crystal; symmetry; theory; 589 nm refractive index
C₁₀H₈Cl₂N₂OCa; C2; ML-r2SCAN+rVV10 shifted to the HSE06 gap; 1.82
BaZnF₄; I4₁/amd; ML-r2SCAN shifted to the HSE06 gap; 1.45
MgTeO4; P2/c; ML-r2SCAN+U shifted to the HSE06 gap; 1.91
AgSb₂Te₂Br₃; P4₂/m; an ML model of an independent-particle absorption spectrum (r2SCAN, shifted to HSE06's gap); 3.83
RbTaO₃; Pbcm; ML-r2SCAN shifted to the HSE06 gap; 1.91
Ca₃Ga₂As₄; Pnnm; ML-r2SCAN shifted to the HSE06 gap; 3.66
Cs2GeBr6; Fm-3m; ML-r2SCAN+rVV10 shifted to the HSE06 gap; 2.05
K₃BiAc₂Te₆; C2/m; ML-r2SCAN+rVV10 shifted to the HSE06 gap; 2.94
MoTcBr₇; C2/m; ML-r2SCAN+rVV10 shifted to the HSE06 gap; 2.71
CaTi(GaO₃)₂; R3̄; ML-r2SCAN shifted to the HSE06 gap; 1.96
Rb₂HfTe₃O₁₂; R3̄m; ML-r2SCAN shifted to the HSE06 gap; 1.85
KBi₃O₄Br₂; Amm2; ML-r2SCAN shifted to the HSE06 gap; 2.25
ordered Ba₁.₅Sr₁.₅Sb₂S; P6̄2m; ML-r2SCAN+rVV10 shifted to the HSE06 gap; 3.21
Na₂CaNpCl₈; P2/m; ML-r2SCAN+rVV10 shifted to the HSE06 gap; 1.74
Mg₂F₇; C2/m; ML-r2SCAN+U shifted to the HSE06 gap; 1.51
C₁₈H₁₂Ho₂O₁₄; P4/mmm; ML-r2SCAN+rVV10 shifted to the HSE06 gap; 1.77
Sb3AsS6; P21/m; ML-r2SCAN+rVV10 shifted to the HSE06 gap; 3.97
BiGeSbSe₆; P312; ML-r2SCAN shifted to the HSE06 gap + SOC; 3.78
Ag2ZnZrTe4; P-42m; ML-r2SCAN shifted to the HSE06 gap; 3.28
Tl₃In₂PuS₆; C2/m; ML-r2SCAN+rVV10 shifted to the HSE06 gap; 3.04
K₄Ti₇Re₃N₁₂O₁₃; I4mm; ML-r2SCAN+U+rVV10 shifted to the HSE06 gap; 2.62
Ba2PCl; R3m; ML-r2SCAN+rVV10 shifted to the HSE06 gap; 2.73
ordered Zn₀.₅Cd₀.₅Br₂O₆; P6₃mc; ML-r2SCAN shifted to the HSE06 gap; 1.88
CsTl₂LaF₆; R3; ML-r2SCAN+U shifted to the HSE06 gap; 1.67